Estimated by a model fitted to DFT

| Formula | Method | Interfacial work of separation [J m-2] |
|---|---|---|
| cubic ThRh3 (100)/orthorhombic NiSi (011) | ML-predicted r2SCAN+rVV10 | 5 |
| hexagonal Zn (0001)/orthorhombic W2C (111) | ML-predicted r2SCAN+rVV10 | 3.1 |
| cubic ScF3 (110)/cubic K2PdCl6 (110) | ML-predicted r2SCAN+rVV10 | 0.5 |
| Pnma SnS(100) on I4/mmm La2O2Te(103) | ML-predicted r2SCAN+rVV10 | 0.5 |